Estimated by a model fitted to DFT

Calculations on Nb on Zr's site next to interstitial Be in monoclinic ZrO2 (space group P21/c) with surrogate HSE06 (remark: shallow levels aren't counted) yield a (3+/2+) triple donor level above the valence band of 3.38 eV. Calculations on the (Ge$_{Ga}$ + Ni$_{i}$) complex in GaN with ML-predicted HSE06 yield a binding energy of the complex (energy released on pairing) for E$_{F}$ at midgap of -0.24 eV. With surrogate HSE06, we obtain for the (Cu$_{Hf}$ + In$_{Hf}$) complex in monoclinic HfO$_{2}$ (space group P2$_{1}$/c, no. 14) a binding energy of the complex (energy released on pairing) for (Cu$_{Hf}$-In$_{Hf}$)$^{×}$ formed from Cu$_{Hf}^{×}$ + In$_{Hf}^{×}$ of 0.98 eV. With ML-HSE06, we obtain for the (K$_{Zr}$ + Si$_{Hf}$) complex in HfZrO$_{4}$ (space group Pc, no. 7) (atomically ordered alloy) a binding energy of the complex (energy released on pairing) for (K$_{Zr}$-Si$_{Hf}$)′′′ formed from K$_{Zr}$′′′ + Si$_{Hf}^{×}$ of 1.16 eV. Calculations on O on Al's site next to S on O's site in α-Al2O3 (space group R-3c) with estimated HSE06 (remark: shallow levels aren't counted) yield a (0/-) acceptor level below the conduction band of 4.29 eV. With ML-HSE06, we obtain for the (Br$_{O}$ + W$_{In}$) complex in bixbyite In$_{2}$O$_{3}$ (space group Ia-3, no. 206) (remark: shallow levels aren't counted) a (4+/3+) transition level above the valence band of 2.29 eV. With ML-estimated HSE06, we obtain for the (Ag$_{Si}$ + Mg$_{Si}$) complex in alpha-quartz SiO$_{2}$ (space group P3$_{2}$21, no. 154) a binding energy of the complex (energy released on pairing) for E$_{F}$ at the VBM of 1.97 eV. With surrogate HSE06, we obtain for the (Zr$_{Zn}$ + Va$_{Te}$) complex in ZnTe a binding energy of the complex (energy released on pairing) for (Zr$_{Zn}$-Va$_{Te}$)$^{••••}$ formed from Zr$_{Zn}^{••}$ + Va$_{Te}^{••}$ of -1.27 eV. Calculations on Mg on Si's site next to Sn on Si's site in 4H-SiC (space group P63mc) with ML-estimated HSE06 yield a binding energy of the complex (energy released on pairing) for (Mg$_{Si}$-Sn$_{Si}$)′′ formed from Mg$_{Si}$′′ + Sn$_{Si}^{×}$ of -0.09 eV. With estimated HSE06, we obtain for In on Si's site next to interstitial Be in diamond cubic Si (space group Fd-3m) (remark: shallow levels aren't counted) a (+/-) transition level below the conduction band of 0.11 eV.